Estimated by a model fitted to DFT

ML-predicted r²SCAN+rVV10 predicts that Fd-3m Si(110) covered by P2_1/m HfSe3(101) has a work of separation per unit area of 1.1 J m⁻².
ML-predicted r²SCAN+rVV10 gives Pnnm CuSe2(010) covered by I4/mcm Nb5Si3(110) a work of separation per unit area of 3.7 J m⁻².
ML-predicted r²SCAN+rVV10 predicts that Cmcm Sr2Ta2O7(010) covered by Fm-3m KBr(110) has a work of separation per unit area of 0.5 J m⁻².
ML-predicted r²SCAN+rVV10 predicts that P4_2/mnm CoGa3(111) covered by P6_3/mmc Lu(10-10) has a work of separation per unit area of 3.1 J m⁻².
ML-predicted r²SCAN+rVV10 predicts that I4/mcm TiSb2(101) covered by Pnma Co2Si(101) has a work of separation per unit area of 3 J m⁻².
ML-predicted r²SCAN+rVV10 predicts that Pnma Cr3C(001) covered by P6_3/mmc Sm(0001) has a work of separation per unit area of 3.7 J m⁻².
ML-predicted r²SCAN+rVV10 predicts that Cmcm Pd3S(111) on C2/m As2Te3(201) (remark: this method failed a lab check: work of separation) has a work of separation per unit area of 1.7 J m⁻².
ML-predicted r²SCAN+rVV10 gives P4/nmm BaHCl(101) covered by P-6m2 WN(10-10) (remark: this method failed a lab check: work of separation) a work of separation per unit area of 0.6 J m⁻².
ML-predicted r²SCAN+rVV10 gives P63/mmc V2GaC(0001) on P63/mmc Co(10-11) a work of separation per unit area of 5.2 J m⁻².
ML-predicted r²SCAN+rVV10 predicts that Pnma NdGaO3(001) covered by P6_3/mcm Hf5Ge3(10-10) (remark: this method failed a lab check: work of separation) has a work of separation per unit area of 3.1 J m⁻².
ML-predicted r²SCAN+rVV10 predicts that P-3m1 SrMg2N2(10-11) covered by Pm-3m CoAl(110) (remark: this method failed a lab check: work of separation) has a work of separation per unit area of 1.1 J m⁻².
ML-predicted r²SCAN+rVV10 gives P3_121 B2O3(01-11) covered by Fm-3m Cu(111) (remark: this method failed a lab check: work of separation) a work of separation per unit area of 0.4 J m⁻².
ML-predicted r²SCAN+rVV10 gives Pnnm PtGe2(010) on C2/m Ni3Sn4(001) a work of separation per unit area of 1.9 J m⁻².
ML-predicted r²SCAN+rVV10 gives R-3c Ti2O3(11-20) covered by P6_3/mmc CuS(0001) a work of separation per unit area of 1.2 J m⁻².
ML-predicted r²SCAN+rVV10 gives Pm-3m ScPt3(100) covered by P6_3/mmc Ru(0001) a work of separation per unit area of 4.3 J m⁻².
ML-predicted r²SCAN+rVV10 gives P6/mmm VB2(10-12) covered by Fm-3m Au(110) a work of separation per unit area of 3.2 J m⁻².
ML-predicted r²SCAN+rVV10 gives P-3m1 Mg3Sb2(0001) covered by Pm-3m ScRh3(100) (remark: this method failed a lab check: work of separation) a work of separation per unit area of 3 J m⁻².
ML-predicted r²SCAN+rVV10 gives P-3m1 PtTe2(0001) on Pm-3m BaMoO3(100) a work of separation per unit area of 0.9 J m⁻².
ML-predicted r²SCAN+rVV10 gives I4/mcm Mo5Si3(110) covered by I4/mcm Pt3Ge(101) a work of separation per unit area of 4.1 J m⁻².
ML-predicted r²SCAN+rVV10 gives Fm-3m CaSe(100) covered by Pm-3m ThRh3(111) (remark: this method failed a lab check: work of separation) a work of separation per unit area of 1.3 J m⁻².
ML-predicted r²SCAN+rVV10 gives Pbam Y4C5(100) on Fd-3m Ti2C(111) a work of separation per unit area of 2.4 J m⁻².
ML-predicted r²SCAN+rVV10 gives the Os(0001)/B2O3(01−11) (trigonal boria type) interface (remark: this method failed a lab check: a work of adhesion's change between two substrates) an interface separation energy of 0.5 J m⁻².
ML-predicted r²SCAN+rVV10 gives I41md NbAs(101) on Fm-3m BaSe(100) (remark: this method failed a lab check: work of separation) a work of separation per unit area of 0.8 J m⁻².
ML-predicted r²SCAN+rVV10 predicts that Fm-3m Co2FeAl(111) on I4/mmm K2HgO2(110) (remark: this method failed a lab check: work of separation) has a work of separation per unit area of 1.7 J m⁻².